Surrogate-model predictions

Ac(100) deposited on YNi2(100) by ML-r²SCAN+rVV10 -> work of separation (WoS) 2.42 J m⁻²
Fm-3m ScB12(110) on Pm-3m YPd3(111) by ML-r²SCAN+rVV10 -> work of separation (WoS) 3.47 J m⁻²